Surrogate-model predictions

| Crystal | Symmetry | Case | Functional | Result |
|---|---|---|---|---|
| bixbyite In2O3 | - | W on In's site next to interstitial Ni | ML-predicted HSE06 | binding energy evaluated at the conduction band's bottom 0.53 eV |
| diamond cubic Si | Fd-3m | complex of selenium at a silicon site and a cobalt atom at an interstitial site | ML-predicted HSE06 | binding energy for Se_Si(0) + Co_i(0) → Se_Si–Co_i(0) 0.63 eV |